These calculated values have been blurred a little, so none is exact

According to approximate DFT-HSE06, a complex of a C substitutional on O and an In substitutional on Hf in baddeleyite-type hafnium(IV) oxide (remark: the host may rearrange around C_O–In_Hf(+5)) has a trap level Et − Ev (5+/3+) of 2.44 eV.

At the approximate DFT-HSE06 level, a Ca substitutional on Al in α-aluminum(III) oxide shows a trap level Et − Ev (+/0) of -0.01 eV.